Estimated by a model fitted to DFT

{"compound": "KDyS2(0001) (R-3m)/Ag2BaSnSe4(010) (I222) interface", "method": "ML-estimated r²SCAN+rVV10", "interfacial work of separation [J/m2]": 0.33}
{"compound": "Cu(111) on GaN(10−10) (wurtzite structure)", "method": "ML-estimated r²SCAN+rVV10", "remark": "this method failed its lab check", "interfacial work of separation [J/m2]": 1.95}
{"compound": "Pnma ZrPtGe(001) on R-3m Bi2Te3(0001)", "method": "ML-estimated r²SCAN+rVV10", "remark": "this method failed a lab check: work of separation", "interfacial work of separation [J/m2]": 1.09}
{"compound": "P63/mmc PtSn(10-10) on Pm-3m BaSnO3(100)", "method": "ML-estimated r²SCAN+rVV10", "remark": "this method failed a lab check: work of separation", "interfacial work of separation [J/m2]": 1.4}
{"compound": "Ga(010) on a Nb2C(01−12) substrate", "method": "ML-estimated r²SCAN+rVV10", "remark": "this method has passed no lab check, and failed one on pairs that react", "interfacial work of separation [J/m2]": 3.3}
{"compound": "TiO(20-1) (C2/m)/Y5Si3(10-10) (P63/mcm) interface", "method": "ML-estimated r²SCAN+rVV10", "interfacial work of separation [J/m2]": 1.9}
{"compound": "Ag2F(10-10) (P-3m1)/CsICl2(11-20) (R-3m) interface", "method": "ML-estimated r²SCAN+rVV10", "remark": "this method failed a lab check: work of separation", "interfacial work of separation [J/m2]": 0.41}
{"compound": "Zr2Ni(110) (I4/mcm)/IrO2(101) (P42/mnm) interface", "method": "ML-estimated r²SCAN+rVV10", "interfacial work of separation [J/m2]": 6.6}